Surrogate-model predictions

| Crystal | Method | Remark | Work of separation (WoS) [J/m2] |
|---|---|---|---|
| P63/mcm Ta5N6(0001) on R-3m TlBiTe2(0001) | surrogate r2SCAN+rVV10 | this method failed a lab check: work of separation | 1.4 |
| Fm-3m ThGe(100) on Pm-3m NbRh3(100) | surrogate r2SCAN+rVV10 | - | 3.7 |
| Fd-3m Co3O4(100) on Pca21 CoAsS(010) | surrogate r2SCAN+rVV10 | - | 2.2 |
| CoSi₂ (111)/K₂HgO₂ (001) interface | surrogate r2SCAN+rVV10 | this method failed a lab check: work of separation | 0.6 |